Estimates, from a fitted model

For each compound: ML-estimated formation energy [eV/atom]; ML-estimated bulk modulus B [GPa]; ML-estimated thermal conductivity λ [W/(m K)]; ML-estimated melting point [K]
F6FeRb3 is -2.89 36.1 1.50 1000
ordered Sn0.4Ge0.6 is 0.02 63 8.9 760
R-3c TlAg9O5 is -0.23 67 0.76 940
Pbca AuSi2 is -0.04 107 8.8 1100
Zr2ClF·H2O is -2.16 49.9 3.71 1100
O0.97Te0.03 is 0.06 7.1 2.02 240
YbNiPd4 is -0.45 149 33.8 1700
GePd7 is -0.24 183 21.8 1500